Learned estimates of DFT results for real and hypothetical materials (not calculations)

Within ML-r2SCAN, SrBaAu in I4mm is found to have an optical dielectric constant (real part, 633 nm) of -9.1.

triclinic Ca7In2Au2 in P-1 was studied in ML-r2SCAN, where its imaginary dielectric function ε_2 (interband only) at 1.5 eV equals 20.6.

Within ML-r2SCAN, tetragonal La5Zr2ScFe2Co2 in P4/mmm is found to have an imaginary dielectric function ε_2 (interband only) at 2 eV of 22.3.

LiNiCl4 in P-1 was studied in ML-r2SCAN+U+rVV10, where its spacing of the two lowest conduction bands in the spin channel of the CBM equals 1.10 eV.